Estimates, from a fitted model

For each compound: ML-estimated hardness [GPa]; ML-estimated heat of formation [eV/at.]; ML-estimated melting temperature T_m [K]; ML-estimated thermal conductivity κ [W/(cm K)]
CoFeGePr is 5.6, -0.46, 1400, 0.050
niobium hemicarbide (Nb2C) (P-3m1) is 8.7, -0.60, 2800, 0.43
TiAg2Ge2S7 is 2.13, -0.62, 960, 0.0058
Fe2Al2BaO6 is 7.0, -2.69, 1800, 0.023
Cr5Se8 is 4.20, -0.70, 1400, 0.032
Hf1.93Ni2Sn1.07 is 10.0, -0.60, 1800, 0.15
Si31V17 is 12.1, -0.39, 1900, 0.19
Hf0.1Ti0.9 is 2.60, -0.04, 1800, 0.16
GeHfRh2 is 6.4, -0.93, 2000, 0.09
dimanganese nitride (Mn2N) is 9.2, -0.38, 1500, 0.10
Hf0.59Nb0.41B2 is 19.4, -0.96, 3400, 0.9
Be2Fe16Hf3In6 is 7.4, -0.13, 1500, 0.079
B7Fe6 is 15.9, -0.34, 1900, 0.28
Ce2Cd0.3Mg0.7Ge2 is 4.59, -0.77, 1600, 0.014
Co2Ga is 4.58, -0.19, 1300, 0.19
Rh0.9Ni0.1As is 7.5, -0.50, 1400, 0.061